According to ML-r2SCAN with HSE06 band edges, the point defect Mg_i in alpha-Mg3As2 (at the allowed chemical potentials that minimize its formation energy) (remark: further charges may be stable) has a midgap formation energy of -0.26 eV.
According to ML-r2SCAN+rVV10 with HSE06 band edges, the point defect Rh_In in WIn2O7 (I4/m, #87) (at the allowed chemical potentials that minimize its formation energy) (remark: further charges may be stable) has a midgap formation energy of 0.49 eV.